Machine-learning estimates, not calculations

surrogate HSE06 hybrid DFT predicts that a defect pair of the aluminum vacancy and phosphorus at the oxygen position in α-aluminum oxide (remark: shallow levels aren't counted) has an E_CBM - E(+6/+5) of 7.98 eV.
surrogate HSE06 hybrid DFT gives a defect pair of the silicon vacancy and aluminum at the silicon position in α-quartz silicon dioxide (remark: shallow levels aren't counted) an E_CBM - E(+1/0) of 6.98 eV.
estimated HSE06 hybrid DFT predicts that Be on Hf's site next to interstitial N in HfSiO4 (I41/amd) (remark: shallow levels aren't counted) has an E_CBM - E(-2/-3) of 2.7 eV.
ML-HSE06 hybrid DFT predicts that a defect pair of the oxygen interstitial and scandium at the molybdenum position in 2H-molybdenum disulphide (remark: shallow levels aren't counted) has an E_CBM - E(-1/-2) of 0.65 eV.
estimated HSE06 hybrid DFT gives a defect pair of tantalum at the zinc position and antisite gallium on the zinc sublattice in IGZO (No. 10) (an ordered alloy) (remark: shallow levels aren't counted) an E_CBM - E(+3/+2) of 0.6 eV.
estimated HSE06 hybrid DFT predicts that a defect pair of gallium on a lattice site and copper on a lattice site in germanium-I (remark: shallow levels aren't counted) has an E_CBM - E(0/-1) of 0.71 eV.
ML-HSE06 hybrid DFT gives a defect pair of yttrium at the zirconium position and antisite oxygen on the zirconium sublattice in monoclinic zirconium dioxide (No. 14) (remark: shallow levels aren't counted) an E_CBM - E(-2/-3) of 1.67 eV.
estimated HSE06 hybrid DFT predicts that a defect pair of tin at the boron position and aluminum at the boron position in hexagonal boron nitride (remark: shallow levels aren't counted) has an E_CBM - E(+1/-1) of 2.23 eV.
estimated HSE06 hybrid DFT gives a defect pair of the vanadium interstitial and boron at the silicon position in 3C-silicon carbide (remark: shallow levels aren't counted) an E_CBM - E(+2/+1) of 0.96 eV.
ML-estimated HSE06 hybrid DFT predicts that a defect pair of the chromium interstitial and arsenic on a lattice site in diamond (carbon) (remark: shallow levels aren't counted) has an E_CBM - E(0/-1) of 0.65 eV.
surrogate HSE06 hybrid DFT gives a defect pair of tantalum at the hafnium position and manganese at the zirconium position in HZO (No. 7) (an ordered alloy) (remark: shallow levels aren't counted) an E_CBM - E(-1/-2) of 0.99 eV.
ML-HSE06 hybrid DFT predicts that a defect pair of the fluorine interstitial and selenium at the oxygen position in A-type lanthana (remark: shallow levels aren't counted) has an E_CBM - E(+1/-1) of 3.18 eV.
surrogate HSE06 hybrid DFT gives a defect pair of sodium at the gallium position and magnesium at the gallium position in hexagonal gallium(III) nitride (remark: shallow levels aren't counted) an E_CBM - E(0/-1) of 2.5 eV.
ML-estimated HSE06 hybrid DFT gives Cl on N's site next to Sb on Al's site in wurtzite AlN (P63mc) (remark: shallow levels aren't counted) an E_CBM - E(+2/+1) of 1.67 eV.